Machine-learning estimates, not calculations

wurtzite ZnO, first-neighbour pair formed by Te occupying one O site and one Al atom in place of a host Zn atom
functional: ML-estimated HSE06
binding energy of the complex formed via Al_Zn(+1) + Te_O(0) → Al_Zn–Te_O(+1): -0.04 eV

c-In2O3, complex of a Ca_In substitution and a vacancy on the O site
functional: ML-HSE06
binding energy of the pair in charge state +1: 1.02 eV

2H-WS2 [P63/mmc], complex of Sr substituting for W and a F interstitial
functional: estimated HSE06
binding energy (positive if they attract) (Sr_W(0) + F_i(-1) → Sr_W–F_i(-1)): 1.04 eV

CuAu-type InGaAs2, single F atom replacing As with Sc substituting for In as its nearest neighbour, an ordered alloy
functional: ML-predicted HSE06
binding energy for F_As(0) + Sc_In(0) → F_As–Sc_In(0): 0.52 eV